At the ML-DFT-r2SCAN level, a (311̄)-oriented surface of Ac₂HfZrGe₆C (space group C2/m, no. 12) shows a surface energy of 0.97 J m⁻². According to ML-DFT-HSE06, Sr₂La₂Cu₂Ti₂O₁₁ (space group P4/mmm, no. 123) has an optical permittivity ε_opt of 4.92. According to ML-r2SCAN+U+rVV10, a (001)-oriented surface of LiCuO₂ (space group P2₁/c, no. 14) has an ionization potential (IP) of 5.74 eV. At the ML-r2SCAN and r2SCAN+rVV10 level, MgBe₂Cd₆Se₉ (space group P1̄, no. 2) shows an optical permittivity ε_opt of 6.02.